Predictions of a model fitted to DFT for materials that may not exist (not first-principles results):

compound	symmetry	system	method	E_vac − E_VBM [eV]
Al3GaN4 (010) surface	Pmn2_1, No. 31	from the bulk band edges	ML-DFT-HSE06	6.71